compound, space group, case, method, remark, result
Si0.78125Ge0.1875Sn0.03125/Si1−xSnx (x = 0.03125) heterojunction on a (001) Si0.75Ge0.25 substrate, -, -, ML-HSE06+SOC, this method failed a lab check, ΔE_c (Si0.96875Sn0.03125 relative to Si0.78125Ge0.1875Sn0.03125) -0.12 eV
Nb3TaMn8, P1, -, ML-r2SCAN, -, intraband plasma frequency 1.37 eV
Mg4ZrS5, P63/mmc, (10-10) surface, ML-r2SCAN+rVV10, -, ionization potential 3.90 eV
FeZn, P-3m1, "Zn_i diffusion, path: the easiest", ML-r2SCAN on a learned potential's paths, -, diffusion energy barrier 0.08 eV
Hf4Ti2V2CO6, Cmm2, -, "ML-r2SCAN+rVV10, from the Fermi surface", -, directionally averaged Drude plasma energy 2.60 eV
graphite contact to single-layer GaSe, -, -, ML-r2SCAN+rVV10, -, work of separation without relaxation 0.28 J/m^2
silicon nitride (Si3N4), Pnma, (1 0 0)-oriented surface, ML-r2SCAN+rVV10, -, ionization potential 6.37 eV
TcBr2F2, Immm, -, ML-r2SCAN+rVV10, -, hole effective mass m_p* 1.88 m_e